These notes report only estimates from a machine-learned model of what the named methods would give, not calculations or measurements. Some random noise has been added.

Property: segregation energy (negative when the best interface site is more stable than a site inside the semiconductor); system: GdSi2 (ThSi2 type) on Si (001) with arsenic substituting for Si at the interface (remark: an idealized interface); surrogate r2SCAN value: -1.8 eV.
Within surrogate r2SCAN, the interfacial segregation energy (energy at the preferred interface site, taking the semiconductor interior as zero) for one hydrogen atom in an interstitial position at an interface site in the MoAl5 (relaxed from COD 1522874)/Si (111) stack (remark: an idealized interface) comes to -0.92 eV.
The surrogate r2SCAN result for the solute segregation energy (energy with the dopant at its preferred interface site less that with it in the semiconductor) of magnesium on a host lattice site sitting between the Mo film and the Si (001) surface (remark: an idealized interface) is -2.5 eV.
Applied to nitrogen at an interstitial site at the interface between Au3Cu and Si (001) (remark: an idealized interface), surrogate r2SCAN gives the interfacial segregation energy as -0.7 eV.
If you need the segregation energy (negative when the best interface site is more stable than a site inside the semiconductor) for substitutional nitrogen on the Si site at the interface of amorphous Dy0.6Hf0.4O1.7 on SiGe3 (001) (remark: an idealized interface; a learned potential made the glass), surrogate r2SCAN gives -3.4 eV.
Property: interface segregation energy (referenced to the dopant inside the semiconductor, negative if the best interface site attracts it); system: interstitial nickel located at the Si (001)/Ni4B3 (relaxed from COD 1510942) boundary (remark: an idealized interface); surrogate r2SCAN value: -1.5 eV.
